According to ML-HSE06 hybrid DFT, a KSc3O5(31-1) slab in C2/m (from the bulk band edges) has an ionization potential of 6.11 eV. At the ML-r2SCAN+U level, a SrCaZr2O6(111) slab in Pmc2_1 shows an ionization potential of 5.58 eV. According to ML-r2SCAN meta-GGA, Fe3Al2O2Cl in I-4m2 has a formation energy per atom of -1.22 eV/atom. At the ML-r2SCAN+U and HSE06 level, FeNbO4 in C2/m shows an ε(0) of 18.8. According to ML-HSE06 hybrid DFT, La on Hg's site in MgHg2Se3 in Imm2 (remark: further charges may be stable) has a (0/+1) charge transition level above the VBM of 0.97 eV. At the ML-r2SCAN+rVV10 with HSE06 band edges level, P6/mmm YCu5(10-10) on top of Pnma Na2S5(011) (remark: this method failed a lab check) shows an electron injection barrier of 1.43 eV. At the ML-r2SCAN+rVV10 level, WAs2Se7 in C2 shows a formation energy per atom of -0.15 eV/atom. According to ML-HSE06 hybrid DFT, a LiTa(SO4)2(10-1) slab in C2/m (from the bulk band edges) has an ionization potential of 7.03 eV. At the ML-HSE06 hybrid DFT level, a BaMg2(CO3)2F2(100) slab in Cmcm (from the bulk band edges) shows an ionization potential of 7.45 eV. At the ML-RPBE level, a VW5Mo6(001) slab in Immm shows a RPBE ΔE_ads(*H) of -0.70 eV. At the ML model of the study of a defect (r2SCAN, against HSE06's band edges) level, a hydrogen interstitial (H_{i}) in CdInPS in R3m (remark: further charges may be stable) shows an energy of formation of the defect with the Fermi energy at the gap centre, in the growth limit that favours it of 1.17 eV. At the ML-r2SCAN meta-GGA level, the TaPt3/4H-SiC(000-1) contact shows an interface energy per unit area of 1.34 J/m². According to ML-r2SCAN+U+rVV10, CuVF4 in Immm has a formation energy per atom of -2.46 eV/atom. According to ML-HSE06 hybrid DFT, BaMgZn2F8 in Cmmm has a high-frequency relative permittivity of 2.17. According to ML-r2SCAN meta-GGA, Y2ThSe5 in Pnma has a valence-band hole effective mass of 0.68 m_0. According to ML-r2SCAN+rVV10, 1L-MoS2 supported on As(0001) has a rigid work of separation of 0.28 J/m².